Surrogate-model predictions for real and hypothetical materials (not calculations).

[ML-HSE06 + SOC] Si1−xGex (x = 0.0625)/Ge heterostructure (substrate: Si0.5Ge0.5(001)) (remark: this method failed a lab check): hole barrier from the first layer into the second = -0.76 eV
[ML-HSE06 on a learned potential's paths] Ni2Nb6GeO18 (No. 15), germanium vacancy hopping, ion charge: 2, path: the easiest: migration barrier = 1.89 eV
[ML-GW (G0W0@r2SCAN)] VCsF6 (No. 12): estimated band gap = 7.32 eV
[an ML model of a dielectric-dependent hybrid + SOC] LaxY1−xScO3 (x = 0.5)/SrZrxHf1−xO3 (x = 0.5) heterostructure (substrate: BiAl0.75Sc0.25O3(001)) (remark: this method failed a lab check): electron barrier from the first layer into the second = -0.80 eV
[ML-r2SCAN with HSE06 band edges] Tl2AgAsS4 (No. 121), oxygen-on-arsenic substitution (O_As) (remark: further charges may be stable): transition level above valence band (0/-1) = 0.62 eV
[an ML model of a dielectric-dependent hybrid + SOC] β-(AlxIn1−x)2O3 (x = 0.75)/β-Ga2O3 heterostructure (substrate: β-Al0.5Ga1.5O3(010)) (remark: this method failed a lab check): hole barrier from the first layer into the second = -0.20 eV
[ML-r2SCAN with HSE06 band edges] ilmenite-type SnCaO3, native calcium interstitial (Ca_i), at the chemical potential limit most favorable to the defect (remark: further charges may be stable): formation energy with Fermi level in mid gap = 1.24 eV
[ML-r²SCAN] crystalline AlCoN2 gate electrode on a-Al2O3 (remark: a learned potential made the glass; this method failed a lab check): effective work function = 3.99 eV
[ML-HSE06 + SOC] ZnxCd1−xSe (x = 0.0625)/In0.3125Al0.6875As0.375Sb0.625 heterostructure (substrate: InP(001)) (remark: this method failed a lab check): electron barrier from the first layer into the second = 1.11 eV
[ML-r²SCAN] Ag3Sb on Si(111): interface energy = 0.56 J/m²
[ML-r2SCAN+rVV10 with HSE06 band edges] α-Al(111)/cubic Y2O3(110) contact (remark: this method failed a lab check): electron barrier = 1.25 eV
[ML-r2SCAN+rVV10 with HSE06 band edges] NiAl(110) on Al2SiO5(001) (andalusite structure): electron barrier = 3.39 eV
[an ML model of a dielectric-dependent hybrid + SOC] PbHfxGe1−xO3 (x = 0.5)/Sr0.5Pb0.5Sn0.5Ti0.5O3 heterostructure (substrate: LSAT(001)) (remark: this method failed a lab check): electron barrier from the first layer into the second = 0.62 eV
[ML-HSE] amorphous Al0.65Si0.35O1.177N0.332 (remark: a learned potential made the glass): estimated gap with tail states = 4.43 eV
[an ML model of a dielectric-dependent hybrid + SOC] PbSnO3/Ba0.5Ca0.5Zr0.25Hf0.75O3 heterostructure (substrate: KNbO3(001)) (remark: this method failed a lab check): hole barrier from the first layer into the second = 0.88 eV
[ML-r²SCAN] Cd4Tm3YSr16(010) surface (No. 51): surface energy = 0.48 J/m²